# Estimates from a network trained on simulations for known or invented materials

Calculations on BAs (001) contacted by HfGe with ML-r²SCAN with HSE06 band edges (remark: this method failed a lab check) yield a Schottky barrier Φ_n of 1.09 eV. With ML-r²SCAN with HSE06 band edges, we obtain for PdAs2 on Si(110) (remark: this method failed a lab check) a Schottky barrier Φ_n of 0.60 eV. Calculations on H-terminated diamond (001) contacted by HfSi with ML-r²SCAN with HSE06 band edges (remark: this method failed a lab check) yield a Schottky barrier Φ_n of 4.76 eV. With ML-r²SCAN with HSE06 band edges, we obtain for SiGe (001) contacted by ScCo (remark: this method failed a lab check) a Schottky barrier Φ_n of 0.33 eV. Calculations on NiSi on N-terminated diamond(001) with ML-r²SCAN with HSE06 band edges (remark: this method failed a lab check) yield a Schottky barrier Φ_n of 3.14 eV. Calculations on GaSb (110) contacted by VRh3 with ML-r²SCAN with HSE06 band edges (remark: this method failed a lab check) yield a Schottky barrier Φ_n of 0.43 eV. With ML-r²SCAN with HSE06 band edges, we obtain for F-terminated diamond (110) contacted by YAu (remark: this method failed a lab check) a Schottky barrier Φ_n of 0.68 eV. With ML-r²SCAN with HSE06 band edges, we obtain for c-BN (110) contacted by Pt3In (remark: this method failed a lab check) a Schottky barrier Φ_n of 2.76 eV. Calculations on 6H-SiC (000-1) contacted by Zr3Si2 with ML-r²SCAN with HSE06 band edges (remark: this method failed a lab check) yield a Schottky barrier Φ_n of 0.99 eV. With ML-r²SCAN with HSE06 band edges, we obtain for BP (110) contacted by ZrNi3 (remark: this method failed a lab check) a Schottky barrier Φ_n of 1.30 eV. With ML-r²SCAN with HSE06 band edges, we obtain for Ge (111) contacted by TiH2 (remark: this method failed a lab check) a Schottky barrier Φ_n of 0.53 eV. With ML-r²SCAN with HSE06 band edges, we obtain for GaN (000-1) contacted by Ca (remark: this method failed a lab check) a Schottky barrier Φ_n of 0.76 eV.